Surrogate-model predictions

1. 4H-SiC [P63mc], Au at a C site next to a Cu_i interstitial: ML-predicted HSE06 binding energy (positive if they attract) (Au_C(-2) + Cu_i(0) → Au_C–Cu_i(-2)) 1.98 eV
2. monoclinic HfO2 [P21/c], La-on-Hf substitution immediately neighbouring the F interstitial: ML-HSE06 binding energy of the 0 complex 1.79 eV
3. beta-Ga2O3 [C2/m], Ge on Ga's site next to interstitial N: ML-HSE06 binding energy (positive if they attract) (Fermi level at the conduction band's bottom) 0.63 eV
4. monoclinic ZrO2 [P21/c], titanium on the zirconium site next to tungsten at a zirconium site: ML-HSE06 binding energy (positive if they attract) (Fermi level at mid-gap) 0.25 eV